# A fitted model's guesses for real and hypothetical materials (not calculations)

| Crystal | Space group | System | Theory | Remark | Result |
|---|---|---|---|---|---|
| Si5O(PO4)6 | R-3 | C on O's site | ML-r2SCAN with HSE06 band edges | further charges may be stable | (0/-1) thermodynamic transition level above the valence band edge 4.44 eV |
| triclinic ordered Mg0.5Zn0.5SrS1.875Se0.125 | P1 | - | ML-HSEsol | - | heat of formation -1.79 eV atom⁻¹ |